Estimates for ideal, clean interfaces

| Compound | Functional | Remark | Result |
|---|---|---|---|
| Ag3Sn(100) deposited on Cr(110) | surrogate r2SCAN+rVV10 | - | ideal work of separation (W_sep) 2.89 J/m² |
| Bi(0001) deposited on TiAl3(001) | surrogate r2SCAN+rVV10 | - | ideal work of separation (W_sep) 1.23 J/m² |
| TaO2(100) deposited on SnO2(101) | surrogate r2SCAN+rVV10 | this method failed a lab check: work of separation | ideal work of separation (W_sep) 3.56 J/m² |
| Nb2B3(010) deposited on LiCl(100) | surrogate r2SCAN+rVV10 | this method failed a lab check: work of separation | ideal work of separation (W_sep) 0.46 J/m² |
| monoclinic MoO2(100) deposited on Sr3V2O8(0001) | surrogate r2SCAN+rVV10 | this method failed a lab check: work of separation | ideal work of separation (W_sep) 1.17 J/m² |
| Be(0001) on YF3(111) (β-YF3 structure) | surrogate r2SCAN+rVV10 | this method failed a lab check: a work of adhesion's change between two substrates | separation work 0.51 J/m² |
| Sc-terminated ScB2(0001) with a Ni(111) overlayer | surrogate r2SCAN+rVV10 | this method has passed no lab check, and failed one on pairs that react | separation work 4.52 J/m² |
| Rh(111) deposited on NdOCl(001) | surrogate r2SCAN+rVV10 | this method failed a lab check: work of separation | ideal work of separation (W_sep) 0.63 J/m² |
| P63/mmc TiSe(10-10) on Fm-3m ThN(100) | surrogate r2SCAN+rVV10 | - | ideal work of separation (W_sep) 1.19 J/m² |
| ZrGe2(010) deposited on VB(010) | surrogate r2SCAN+rVV10 | - | ideal work of separation (W_sep) 4.16 J/m² |
| Mn5Ge3(10-10) deposited on YbHg(110) | surrogate r2SCAN+rVV10 | - | ideal work of separation (W_sep) 2.13 J/m² |
| Mg(10-11) deposited on Ni3Se2(10-11) | surrogate r2SCAN+rVV10 | - | ideal work of separation (W_sep) 1.38 J/m² |
| Co2Si(101) deposited on YGa2(10-11) | surrogate r2SCAN+rVV10 | - | ideal work of separation (W_sep) 3.35 J/m² |
| TiB2(0001) deposited on Au(111) | surrogate r2SCAN+rVV10 | - | ideal work of separation (W_sep) 4.7 J/m² |
| Pm-3m ZrRu(110) on Pnma Ca2Si(100) | surrogate r2SCAN+rVV10 | this method failed a lab check: work of separation | ideal work of separation (W_sep) 1.73 J/m² |
| SrMg(110) deposited on InGaO3(0001) | surrogate r2SCAN+rVV10 | this method failed a lab check: work of separation | ideal work of separation (W_sep) 2.9 J/m² |
| Rb2ZnCl4(010) deposited on KTbS2(10-11) | surrogate r2SCAN+rVV10 | - | ideal work of separation (W_sep) 0.38 J/m² |
| I41/a BaWO4(001) on C2/m Gd3BiO3(100) | surrogate r2SCAN+rVV10 | - | ideal work of separation (W_sep) 0.95 J/m² |
| Cu3Al(100) deposited on ScAlN2(110) [wurtzite (10-10)] | surrogate r2SCAN+rVV10 | this method failed a lab check: work of separation | ideal work of separation (W_sep) 2.01 J/m² |
| LiGa(111) deposited on tetragonal PbTiO3(100) | surrogate r2SCAN+rVV10 | this method failed a lab check: work of separation | ideal work of separation (W_sep) 1.64 J/m² |
| SrNbO3(010) deposited on Cu6Sn5(001) | surrogate r2SCAN+rVV10 | - | ideal work of separation (W_sep) 1.71 J/m² |
| CoSi(110) deposited on Cs2PbCl6(110) | surrogate r2SCAN+rVV10 | this method failed a lab check: work of separation | ideal work of separation (W_sep) 0.9 J/m² |
| LiO(10-10) deposited on hexagonal GaN(10-10) | surrogate r2SCAN+rVV10 | - | ideal work of separation (W_sep) 0.9 J/m² |
| YTaO4(−111) with a Pd(001) overlayer | surrogate r2SCAN+rVV10 | this method failed a lab check: a work of adhesion's change between two substrates | separation work 1.06 J/m² |